Surrogate-model predictions

Formula, Theory, Remark, Work of separation [J/m²]
Zr(0001) on NbC(001) (rock salt structure), surrogate r²SCAN+rVV10, "this method has passed no lab check, and failed one on pairs that react", 3.5
Fm-3m Rh (100) with a Fm-3m Al (100) overlayer, surrogate r²SCAN+rVV10, -, 5.74
P21/c LaTaO4 (001) with a Fm-3m Rh (100) overlayer, surrogate r²SCAN+rVV10, this method failed a lab check: work of separation, 1.12
Pnma IrSi(010) on P-3m1 TiSe2(0001), surrogate r²SCAN+rVV10, -, 1.11
Pnma IrSi(101) on Pm-3m SmRh(111), surrogate r²SCAN+rVV10, -, 3.54
F-43m CdSe (111)A with a P63/mmc Zr2InN (0001) overlayer, surrogate r²SCAN+rVV10, this method failed a lab check: work of separation, 2.76
Fm-3m InTe (100) with a P63/mmc Sr (0001) overlayer, surrogate r²SCAN+rVV10, -, 1.49
Pm-3n W(100) on P6/mmm ZrB2(11-20), surrogate r²SCAN+rVV10, -, 5.12
Fm-3m NdTe(100) on P-6m2 WC(10-10), surrogate r²SCAN+rVV10, -, 2.24
Pbca ZnAs (100) with a P6/mmm BaAg5 (11-21) overlayer, surrogate r²SCAN+rVV10, this method failed a lab check: work of separation, 1.31
Pnma BaCO3 (001) with a Fm-3m YH2 (111) overlayer, surrogate r²SCAN+rVV10, this method failed a lab check: work of separation, 0.41
P-3m1 La2O3 (0001) with a Fm-3m PtSn2 (111) overlayer, surrogate r²SCAN+rVV10, this method failed a lab check: work of separation, 0.59
P41212 TeO2 (100) with a P-6m2 WC (10-11) overlayer, surrogate r²SCAN+rVV10, this method failed a lab check: work of separation, 3.21
Ir (001)–TiSi-terminated Mn5Si3-type Ti5Si3 (10−11) interface, surrogate r²SCAN+rVV10, "this method has passed no lab check, and failed one on pairs that react", 5.64
C2/m TaTe2 (20-1) with a Fm-3m NiSi2 (111) overlayer, surrogate r²SCAN+rVV10, -, 0.71
P21212 Pd7Se4 (010) with a Pm-3m Ba3SnO (100) overlayer, surrogate r²SCAN+rVV10, -, 2.18